Surrogate-model predictions

ML-r2SCAN run on Si3N4 [P63/m], interstitial gallium diffusion, β-phase, charge +3 finished: migration barrier = 0.13 eV
surrogate HSE06 run on diamond, rhenium in place of one carbon atom paired with a H_i interstitial finished: defect-pair binding energy for Re_C(0) + H_i(-1) → Re_C–H_i(-1) = 1.89 eV
estimated HSE06 run on rock-salt MgO, Zn at a site normally held by Mg and Ge occupying one Mg site side by side (remark: shallow levels aren't counted) finished: +3/+2 thermodynamic level (from VBM) = 0.13 eV
surrogate HSE06 run on h-BN [P63/mmc], Nb at a site normally held by B and Na at a site normally held by B side by side finished: complex binding energy for total charge +1 = 2.98 eV
ML-estimated HSE06 run on Y3Al5O12 [Ia-3d], interstitial Fe, q = +2, garnet finished: migration energy = 0.8 eV
ML-estimated HSE06 run on ZB InP, one F atom in place of a host P atom with Zn on the In sublattice as its nearest neighbour finished: binding energy (positive if they attract) (Fermi level at mid-gap) = 1.06 eV
ML-HSE06 run on orthorhombic Si2N2O, complex of a Ni atom occupying a Si site and a Cu interstitial (remark: shallow levels aren't counted) finished: 0/-1 thermodynamic level (from VBM) = 2.38 eV
ML-predicted HSE06 run on bixbyite In2O3, Zr on the In site paired with interstitial Cr finished: complex binding energy with E_F at the conduction band's bottom = 0.13 eV
surrogate HSE06 run on zinc-blende ZnS, 1NN complex of substitutional B on the Zn site with interstitial Fe finished: binding energy of the neutral pair = 0.87 eV
ML-HSE06 run on cubic Y2O3 [Ia-3], Ca on Y's site next to Ti on Y's site finished: energy lowering upon pairing, Ca_Y(-1) + Ti_Y(0) → Ca_Y–Ti_Y(-1) = 0.14 eV
ML-predicted r2SCAN run on Al2O3 [R-3c], vacancy-mediated Te diffusion, corundum, on O's site, paired with a vacancy of O, charge 0 finished: migration energy = 4.83 eV
ML-HSE06 run on monoclinic HfO2 [P21/c], interstitial Fe next to an extra, interstitial Li atom finished: binding energy (positive if they attract) (Fe_i(0) + Li_i(-1) → Fe_i–Li_i(-1)) = 0.67 eV
estimated HSE06 run on 4H-SiC [P63mc], C_i defect next to the In-on-C substitution finished: binding energy (positive if they attract) (In_C(0) + C_i(+2) → In_C–C_i(+2)) = 2.03 eV
surrogate r2SCAN run on SnO2 [P42/mnm], Br migration by the interstitial mechanism, rutile, charge +1 finished: rate-limiting migration barrier = 0.48 eV
ML-estimated HSE06 run on bulk 2H-WSe2, Re on the W sublattice as a nearest neighbour of substitutional Sr on the W site finished: binding energy when E_F lies at mid-gap = 0.96 eV
ML-predicted HSE06 run on monoclinic ZrO2 [P21/c], Te on O's site next to a vacancy of Zr (remark: shallow levels aren't counted) finished: transition level above valence band (-2/-4) = 3.36 eV
surrogate HSE06 run on anatase TiO2 [I41/amd], interstitial Cu next to interstitial Na (remark: shallow levels aren't counted) finished: transition level above valence band (+3/+2) = 1.93 eV
ML-estimated HSE06 run on zinc-blende SiGe, Bi substituting for Ge immediately neighbouring one Sn atom in place of a host Ge atom, an ordered alloy finished: pair binding energy (Bi_Ge(+1) + Sn_Ge(0) → Bi_Ge–Sn_Ge(+1)) = -0.03 eV
surrogate hybrid DFT (HSE06) run on hexagonal La2O3, Hf at the La position neighboring a vanadium interstitial finished: pair binding energy for Hf(La)^{-} + vanadium(i)^{-} → (Hf(La)-vanadium(i))^{2-} (isolated defects minus complex) = 0.88 eV
estimated HSE06 run on ceria (CeO2), C on the O site next to substitutional Y on the Ce sublattice (remark: shallow levels aren't counted) finished: +3/+1 ionization level above the VBM = 2.42 eV
estimated HSE06 run on wurtzite ZnO, complex of B substituting for Zn and a Co atom at an interstitial site finished: binding energy for B_Zn(+1) + Co_i(+2) → B_Zn–Co_i(+3) = -0.37 eV
ML-HSE06 run on wurtzite GaN [P63mc], nearest-neighbor pair of an Y_Ga substitution and lithium in place of one gallium atom finished: stabilization energy of the pair in Li_Ga(-2) + Y_Ga(0) → Li_Ga–Y_Ga(-2) = 0.16 eV
ML-r2SCAN run on TaN [P-6m2], substitutional In on the N sublattice diffusing with a N vacancy, WC-type finished: migration barrier = 5.31 eV
ML-predicted r2SCAN run on WS2 [P63/mmc], interstitial In diffusion, bulk 2H, charge +3 finished: migration barrier = 1.32 eV